Surrogate-model predictions

## 4H-SiC (space group P63mc), B at a C site next to I replacing a C atom
ML-predicted HSE06 results
remark: shallow levels aren't counted
+1/0 thermodynamic level (from VBM): 2.32 eV

## Hf0.5Zr0.5O2 in hafnia's polar orthorhombic form, with Hf and Zr in alternate (001) planes, Al interstitial in the +1 charge state
ML-predicted HSE06 results
long-range migration barrier: 2.01 eV

## diamond cubic silicon (space group No. 227), interstitial vanadium adjacent to Ga on a lattice site
estimated HSE06 results
remark: shallow levels aren't counted
(1+/0) donor level above the valence band: 0.88 eV

## θ-Al2O3, nearest-neighbour pair of the Ga-on-Al substitution and Li at a site normally held by Al
ML-estimated HSE06 results
defect-pair binding energy for Ga_Al(0) + Li_Al(-1) → Ga_Al–Li_Al(-1): -0.02 eV

## hexagonal La2O3, C_La substitution next to a Fe_i interstitial
surrogate HSE06 results
remark: shallow levels aren't counted
(+4/+3) level measured from the valence band maximum: 1.45 eV

## wurtzite AlN (space group P63mc), Ba_Al-P_N pair
estimated HSE06 results
fixed-charge binding energy (q = +1): 1.52 eV

## zinc-blende BAs, Na_B-Si_B complex
surrogate HSE06 results
remark: shallow levels aren't counted
location of ε(+1/0) above the valence band edge: 0.41 eV

## HfO2 (space group Pca21), Br on O's site next to Ti on Hf's site
ML-estimated HSE06 results
binding energy for all-neutral constituents: 2.56 eV

## In2O3, interstitial Br in charge state +3, bixbyite
estimated r2SCAN results
migration barrier: 1.49 eV

## monoclinic ZrO2, complex of sulfur substituting for oxygen and a F_i interstitial
ML-predicted HSE06 results
remark: shallow levels aren't counted
ε(+5/+3) above the valence band maximum: 1.18 eV

## TiO2 (space group I41/amd), Ga migration by the interstitial mechanism, anatase, charge +1
ML-estimated HSE06 results
migration enthalpy: 0.92 eV

## β-Si3N4, Hf on Si's site next to P on N's site
estimated HSE06 results
binding energy of the complex formed via Hf_Si(-1) + P_N(0) → Hf_Si–P_N(-1): 0.25 eV

## zinc-blende SiGe, substitutional Pd on the Ge site directly beside one Ga atom in place of a host Si atom, an ordered alloy
estimated HSE06 results
Fermi-level-dependent binding energy at mid-gap: 0.3 eV

## HfSiO4 (space group I41/amd), Be-on-Si substitution and a single Hf vacancy on neighbouring sites
estimated HSE06 results
neutral binding energy: 1.81 eV

## InGaZnO4 (space group P2/m), Mg_In-Sn_In complex, an ordered alloy
ML-predicted HSE06 results
binding energy of the complex formed via Mg_In(-1) + Sn_In(+1) → Mg_In–Sn_In(0): 0.36 eV

## alpha-quartz SiO2, interstitial Na next to substitutional Sr on the Si site
ML-estimated HSE06 results
complex binding energy, Sr_Si(-1) + Na_i(+1) → Sr_Si–Na_i(0): 1.89 eV